Machine-learning estimates for possibly hypothetical materials (not simulated directly).

Task: estimate the ML-r²SCAN result for Mo at infinite dilution in Ru [P6_3/mmc, hexagonal].
Answer: heat of solution from its element -0.24 eV

Task: estimate the ML-r2SCAN+rVV10 result for Sn at infinite dilution in Bi [R-3m, rhombohedral].
Answer: heat of solution from its element 0.24 eV

Task: estimate the ML-r²SCAN result for a dilute Pd solute in Mo [Im-3m].
Answer: heat of solution from its element 0.95 eV

Task: estimate the ML-r²SCAN result for Ba at infinite dilution in Al.
Answer: heat of solution from its element 3.25 eV